Estimated by a model fitted to DFT

crystal  functional  remark  result
orthorhombic ScSi(001)/hexagonal CuS(0001)  ML-predicted r2SCAN+rVV10  -  work of separation per unit area 2.07 J m⁻²
hexagonal NiAs(10-10)/monoclinic Ta6S(001)  ML-predicted r2SCAN+rVV10  -  work of separation per unit area 4.04 J m⁻²
bcc Cs(111)/B2 SmRh(111)  ML-predicted r2SCAN+rVV10  -  work of separation per unit area 0.95 J m⁻²
I41md NbP(001) on F-43m SiGe(110)  ML-predicted r2SCAN+rVV10  this method failed a lab check: work of separation  work of separation per unit area 3.77 J m⁻²
Mg(0001) on IrO2(101) (rutile structure)  ML-predicted r2SCAN+rVV10  this method has passed no lab check, and failed one on pairs that react  interface separation energy 4.02 J m⁻²
hexagonal WC(10-10)/γ-Li3PO4(101)  ML-predicted r2SCAN+rVV10  this method failed a lab check: work of separation  work of separation per unit area 0.72 J m⁻²
Nb-terminated NbB2(0001)/Ru(0001) interface  ML-predicted r2SCAN+rVV10  this method has passed no lab check, and failed one on pairs that react  interface separation energy 6.07 J m⁻²
hexagonal YGa2(0001)/hexagonal WC(10-10)  ML-predicted r2SCAN+rVV10  -  work of separation per unit area 3.93 J m⁻²